ML estimates for materials that may not exist

formula; symmetry; case; method; work function Φ [eV]
YHfSe₂; Amm2; (101) facet; ML-r²SCAN+rVV10; 3.52
Ga₂NiBi₄Pd₆Pt₃; Pmmm; (120) facet; ML-r²SCAN+rVV10; 4.49